Estimated by a model fitted to DFT

Crystal; Space group; Case; Theory; Result
β-Si3N4; -; C_N-C_Si pair; surrogate HSE06; pair binding energy for a Fermi level at mid-gap 1.34 eV
α-Al2O3; -; substitutional N on the O site as a nearest neighbour of one F atom in an interstitial position; ML-predicted HSE06; energy lowering upon pairing, N_O(0) + F_i(0) → N_O–F_i(0) 1.53 eV
α-quartz SiO2; -; F on O's site next to Sr on Si's site; estimated HSE06; complex binding energy, F_O(+1) + Sr_Si(0) → F_O–Sr_Si(+1) 2.49 eV
wurtzite GaN; -; C_Ga-Sr_Ga pair; estimated HSE06; binding energy at E_F = the valence band's top 1.22 eV
4H-SiC; -; C monovacancy with Si on the C sublattice as its nearest neighbour; ML-estimated HSE06; binding energy (positive if they attract) (Si_C(0) + v_C(-2) → Si_C–v_C(-2)) 1.37 eV
m-HfO2; -; Nb on Hf's site next to interstitial Na; ML-estimated HSE06; pair binding energy at total charge 0 0.53 eV
bixbyite In2O3; Ia-3; nearest-neighbor pair of Ga in place of one In atom and Be at an In site; ML-predicted HSE06; binding energy of the +1 complex 0.23 eV
InGaZnO4; P2/m; complex of Fe in place of one In atom and Zn replacing a Ga atom, an ordered alloy; estimated HSE06; binding energy of the complex formed via Fe_In(0) + Zn_Ga(0) → Fe_In–Zn_Ga(0) 0.3 eV
diamond cubic Si; Fd-3m; first-neighbour pair formed by a single F atom replacing Si and C occupying one Si site; ML-estimated HSE06; binding energy (positive if they attract) (between neutral defects) 1.2 eV
MgO; Fm-3m; nearest-neighbour configuration of F at a site normally held by O and In at a site normally held by Mg; ML-predicted HSE06; equilibrium binding energy at mid-gap -0.64 eV
Hf0.5Zr0.5O2 in hafnia's polar orthorhombic form, with Hf and Zr in alternate (001) planes; -; nearest-neighbour configuration of Be at an interstitial site and La occupying one Hf site; surrogate HSE06; binding energy (positive if they attract) (La_Hf(-1) + Be_i(0) → La_Hf–Be_i(-1)) 0.37 eV
hafnon, HfSiO4; -; Y on Hf's site next to Zr on Si's site; ML-HSE06; defect-pair binding energy for Y_Hf(-1) + Zr_Si(-2) → Y_Hf–Zr_Si(-3) -0.42 eV
diamond-cubic Ge; Fd-3m; Cr_i-K_i pair; estimated HSE06; defect-pair binding energy for Cr_i(0) + K_i(+1) → Cr_i–K_i(+1) 0.37 eV
C; Fd-3m; single Ni interstitial and the C monovacancy side by side; ML-estimated HSE06; pair binding energy (v_C(-1) + Ni_i(+1) → v_C–Ni_i(0)) 6.51 eV
hexagonal La2O3; -; Be on La's site next to Mo on La's site; estimated HSE06; binding energy with pair and constituents neutral 3.34 eV
zinc-blende GaAs; -; C_As substitution next to Zr on the Ga site; ML-predicted HSE06; binding energy of the complex formed via C_As(-1) + Zr_Ga(+1) → C_As–Zr_Ga(0) 0.49 eV